Surrogate-model predictions

Task: estimate the ML-r²SCAN+rVV10 result for P-6m2 MoP (0001) deposited on R-3m NaInSe2 (10-14) (remark: this method failed a lab check: work of separation).
Answer: work of separation 2.5 J/m²

Q: What does ML-r²SCAN+rVV10 give for the HfO2 (001) (tetragonal zirconia type)/K (110) interface (remark: this method failed a lab check: a work of adhesion's change between two substrates)?
A: The work of separation is 0.8 J/m².